# Machine-learning estimates (not first-principles results)

a-Ga₁₆Ag₁₃Ge₉Se₆₂ | ML-r2SCAN+rVV10 (remark: a learned potential made the glass) | formation energy per atom -0.3 eV/atom
amorphous 85ZrO₂·15SiO₂ | ML-r2SCAN+rVV10 (remark: a learned potential made the glass) | formation energy per atom -3.6 eV/atom
amorphous Fe68W22Ni10 | ML-r²SCAN (remark: a learned potential made the glass) | formation energy per atom 0.3 eV/atom
a-Hf₂₁B₇₉ | ML-r²SCAN (remark: a learned potential made the glass) | formation energy per atom -0.4 eV/atom
amorphous Fe62B20Hf18 | ML-r²SCAN (remark: a learned potential made the glass) | formation energy per atom -0.1 eV/atom
a-Ta₃₈Si₄₂Te₂₀ | ML-r2SCAN+rVV10 (remark: a learned potential made the glass) | formation energy per atom -0.1 eV/atom
amorphous Y50Hf25La15Si10 oxide | ML-r2SCAN+rVV10 (remark: a learned potential made the glass) | formation energy per atom -3.7 eV/atom
amorphous 33.6In₂O₃·57.1ZnO·9.3Ga₂O₃ | ML-r2SCAN+rVV10 (remark: a learned potential made the glass) | formation energy per atom -1.7 eV/atom
amorphous 52MgO·48TiO₂ | ML-r2SCAN+rVV10 (remark: a learned potential made the glass) | formation energy per atom -3.2 eV/atom
amorphous 66SiO₂·18.6TiO₂·12.4CaO·3.1B₂O₃ | ML-r2SCAN+rVV10 (remark: a learned potential made the glass) | formation energy per atom -3.0 eV/atom
a-Sn₂₁Nb₁₅Si₄₂Te₂₂ | ML-r2SCAN+rVV10 (remark: a learned potential made the glass) | formation energy per atom 0.0 eV/atom
amorphous 61.5ZnO·11.2Al₂O₃·20.1SnO₂·7.1In₂O₃ | ML-r2SCAN+rVV10 (remark: a learned potential made the glass) | formation energy per atom -2.0 eV/atom
a-In₃₀Ge₁₀Se₆₀ | ML-r2SCAN+rVV10 (remark: a learned potential made the glass) | formation energy per atom -0.5 eV/atom
amorphous Hf19Ti76Se5 | ML-r2SCAN+rVV10 (remark: a learned potential made the glass) | formation energy per atom 0.0 eV/atom
a-Si₁₄C₇₆O₁₀ (ρ = 2.537 g/cm³) | ML-r2SCAN+rVV10 (remark: a learned potential made the glass) | formation energy per atom 0.1 eV/atom
amorphous 78SiO₂·17.7B₂O₃·4.3P₂O₅ | ML-r2SCAN+rVV10 (remark: a learned potential made the glass) | formation energy per atom -2.8 eV/atom